- ZnZr₃Ru₂ (P4/mmm, tetragonal): ML-DFT (r2SCAN) reflectance (450 nm) 49.4 %
- Zr₂BiSe₆ (C2/m, monoclinic): ML-r²SCAN+rVV10 reflectance (450 nm) 33.1 %
- La₄Pt₆O₁₉ (I23, cubic): ML-DFT (r2SCAN) reflectance (450 nm) 23.6 %
- Er₆Zr₃Ge₂Te₂Se₄ (P3̄1m, trigonal): ML-DFT (r2SCAN) reflectance (450 nm) 33.4 %
- HfCoSi₄ (Cmcm, orthorhombic): ML-DFT (r2SCAN) reflectance (450 nm) 53.6 %
- Y8Ag2Zn (C2/m): ML-DFT (r2SCAN) reflectance (450 nm) 50.0 %
- NiCu₃ (Pnma, orthorhombic): ML-DFT (r2SCAN) reflectance (450 nm) 59.4 %
- Sc₁₈Sb₂C₃Se₃S₇ (Pmn2₁, orthorhombic): ML-r²SCAN+rVV10 reflectance (450 nm) 30.7 %
- Zr3Ru3SiAs2 (P-62m): ML-DFT (r2SCAN) reflectance (450 nm) 52.3 %
- Mn₄NbTa₃N₈ (R3̄m, rhombohedral): ML-DFT (r2SCAN) reflectance (450 nm) 37.5 %
- CaPt₂CuSi₂ (Pnnn, orthorhombic): ML-DFT (r2SCAN) reflectance (450 nm) 43.0 %
- Ru₁₅InAl₄ (P4/mmm, tetragonal): ML-DFT (r2SCAN) reflectance (450 nm) 64.0 %